Machine-learning estimates, not calculations

Formula  Functional  Remark  Work of separation [J/m²]
A15 Cr3Si(110)/monoclinic HfS3(001)  ML-predicted r2SCAN+rVV10  this method failed a lab check: work of separation  3.2
Im-3m K(110) on I4/mmm TiGa3(101)  ML-predicted r2SCAN+rVV10  -  1.1
bcc Cs(100)/monoclinic TiO(20-1)  ML-predicted r2SCAN+rVV10  -  0.6
orthorhombic PdGe(011)/bcc Cr(100)  ML-predicted r2SCAN+rVV10  -  2.6
cubic Nb3Sn(100)/bct In(110)  ML-predicted r2SCAN+rVV10  -  2.5
tetragonal Sr2ZnN2(001)/orthorhombic Sr2Nb2O7(010)  ML-predicted r2SCAN+rVV10  -  1.1
fcc Cu(111)/antifluorite Ir2P(111)  ML-predicted r2SCAN+rVV10  -  3.2
cubic TaC(100)/tetragonal WSi2(110)  ML-predicted r2SCAN+rVV10  -  2.7
tetragonal Ni2B(101)/orthorhombic AlGaN2(110) [wurtzite (10-10)]  ML-predicted r2SCAN+rVV10  this method failed a lab check: work of separation  2.6
cubic SrTl(111)/tetragonal LaOCl(001)  ML-predicted r2SCAN+rVV10  this method failed a lab check: work of separation  0.4
D8m W5Si3(110)/GaSe(0001) [P63/mmc]  ML-predicted r2SCAN+rVV10  this method failed a lab check: work of separation  0.8
tetragonal FeGa3(001)/half-Heusler YNiSb(100)  ML-predicted r2SCAN+rVV10  -  2.5